P4/mmm MnPt(101) on C2/c Y2SiO5(10-1) by ML-r2SCAN+rVV10 with HSE06 band edges (remark: this method failed a lab check) → Φ_Bn 2.67 eV
bilayer TaPd2Te2 by ML-r2SCAN+rVV10 (remark: this method failed a lab check) → separation work 0.374 J/m²
glassy B₀.₅₂Ti₀.₂₆Ge₀.₁₆Nb₀.₀₆O₁.₇₇ by ML-r2SCAN with HSE06's shift (remark: a learned potential made the glass; this method failed a lab check) → predicted optical band gap (Tauc) 4.55 eV
Rb2ReNO3 (C2/m) by ML-DFT (r2SCAN) → hole effective mass m_h* 11.2 m_e
RhSn2 on Ge(110) by ML-r2SCAN with HSE06 band edges (remark: this method failed a lab check) → Φ_Bn 0.64 eV
NiO₆P₂ (Pa3̄, #205), (111) slab by ML-r2SCAN+U+rVV10 → IP 8.11 eV
glassy Sr₀.₄₉Si₀.₃₄Y₀.₁₇O₁.₄₂ by ML-DFT (r2SCAN) (remark: a learned potential made the glass) → ΔE_form -3.28 eV atom⁻¹
CaF₈Na₂Pb (I4̄, #82) by ML-DFT (r2SCAN) → hole effective mass m_h* 12.0 m_e
amorphous Sr81H16O3 at 2.188 g/cm³ by ML-r2SCAN+rVV10 (remark: a learned potential made the glass) → elastic modulus 24.7 GPa
RuB₂/InP(100) Schottky contact by ML-r2SCAN with HSE06 band edges (remark: this method failed a lab check) → Φ_Bn 0.32 eV
ZrSi/α-Ga₂O₃(0001) Schottky contact by ML-DFT (r2SCAN) → areal energy density of the interface -2.80 J/m²
omega-hafnium metal, Cu at infinite dilution by ML-DFT (r2SCAN) → heat of solution with respect to the pure elemental solute 0.66 eV